Estimates for ideal, clean interfaces

ThSe (100)/KMgF₃ (100) junction by surrogate r2SCAN+rVV10 (remark: this method failed a lab check: work of separation) => work of interfacial separation 0.47 J/m^2
P63/mmc Tb(0001) on P-3m1 Ta2C(01-11) by surrogate r2SCAN+rVV10 => work of interfacial separation 3.11 J/m^2
InBi (001)/FeNi₃ (110) junction by surrogate r2SCAN+rVV10 => work of interfacial separation 1.91 J/m^2
Fm-3m DyH2(110) on Fm-3m LiH(100) by surrogate r2SCAN+rVV10 (remark: this method failed a lab check: work of separation) => work of interfacial separation 0.62 J/m^2
polar orthorhombic ZrO₂ (100)/GaF₃ (011̄2) junction by surrogate r2SCAN+rVV10 => work of interfacial separation 1.87 J/m^2
MoC (101̄0)/IrGe₄ (101̄1) junction by surrogate r2SCAN+rVV10 => work of interfacial separation 2.35 J/m^2
NbIr₃ (100)/CuAl (001) junction by surrogate r2SCAN+rVV10 => work of interfacial separation 5.82 J/m^2
NaBr (100)/SnF₄ (001) junction by surrogate r2SCAN+rVV10 => work of interfacial separation 0.27 J/m^2
hexagonal La (0001)/CoPt (001) junction by surrogate r2SCAN+rVV10 => work of interfacial separation 4.07 J/m^2
ThP (100)/tetragonal BaTiO₃ (110) junction by surrogate r2SCAN+rVV10 (remark: this method failed a lab check: work of separation) => work of interfacial separation 1.78 J/m^2
C2/m Ni3Sn4(100) on R-3m RbHoSe2(10-11) by surrogate r2SCAN+rVV10 (remark: this method failed a lab check: work of separation) => work of interfacial separation 0.95 J/m^2
BaPd (010)/GeS (100) junction by surrogate r2SCAN+rVV10 (remark: this method failed a lab check: work of separation) => work of interfacial separation 0.95 J/m^2
Pt₃Si (111̄)/NdOCl (001) junction by surrogate r2SCAN+rVV10 (remark: this method failed a lab check: work of separation) => work of interfacial separation 0.51 J/m^2
BaWO₄ (001)/LaOF (001) junction by surrogate r2SCAN+rVV10 => work of interfacial separation 1.48 J/m^2
rock salt-type NbC (001)/RuAl (110) interface by surrogate r2SCAN+rVV10 (remark: this method has passed no lab check, and failed one on pairs that react) => work of separation (WoS) 2.98 J/m^2
Cd (0001)/Hf₂Ge (101) junction by surrogate r2SCAN+rVV10 => work of interfacial separation 1.99 J/m^2
Im-3m Cr(100) on Pnma Ru4Si3(001) by surrogate r2SCAN+rVV10 => work of interfacial separation 4.1 J/m^2
TbZn (111)/HoTe (100) junction by surrogate r2SCAN+rVV10 => work of interfacial separation 1.62 J/m^2
CuSe₂ (101)/GaS (0001) junction by surrogate r2SCAN+rVV10 (remark: this method failed a lab check: work of separation) => work of interfacial separation 0.24 J/m^2
Ba₂Nb₅O₉ (001)/TiAl₃ (001) junction by surrogate r2SCAN+rVV10 => work of interfacial separation 2.06 J/m^2
ThCl₄ (001)/TiNiSn (100) junction by surrogate r2SCAN+rVV10 => work of interfacial separation 0.81 J/m^2
IrSi (010)/CsN₃ (100) junction by surrogate r2SCAN+rVV10 (remark: this method failed a lab check: work of separation) => work of interfacial separation 0.96 J/m^2
CdSnP₂ (100)/CaNb₂O₄ (100) junction by surrogate r2SCAN+rVV10 => work of interfacial separation 1.22 J/m^2
Sn (110)/Na (100) junction by surrogate r2SCAN+rVV10 => work of interfacial separation 1.13 J/m^2
SmRh (110)/ZnGa₂O₄ (100) junction by surrogate r2SCAN+rVV10 (remark: this method failed a lab check: work of separation) => work of interfacial separation 3.05 J/m^2
TbAs (100)/PdSi (011) junction by surrogate r2SCAN+rVV10 => work of interfacial separation 1.43 J/m^2
Cu (110)/Yb (111) junction by surrogate r2SCAN+rVV10 => work of interfacial separation 2.72 J/m^2
CuAu₃ (100)/Sr₂NI (0001) junction by surrogate r2SCAN+rVV10 (remark: this method failed a lab check: work of separation) => work of interfacial separation 0.8 J/m^2
wolframite-type InTaO₄ (1̄11)/Li (110) interface by surrogate r2SCAN+rVV10 (remark: this method failed a lab check: a work of adhesion's change between two substrates) => work of separation (WoS) 2.51 J/m^2
P4/mmm FePd(001) on Pm-3m ZrRh3(110) by surrogate r2SCAN+rVV10 => work of interfacial separation 5.03 J/m^2
NbB₂ (0001)/VRh₃ (111) junction by surrogate r2SCAN+rVV10 => work of interfacial separation 5.55 J/m^2
FeB (001)/ScPt₃ (110) junction by surrogate r2SCAN+rVV10 => work of interfacial separation 3.89 J/m^2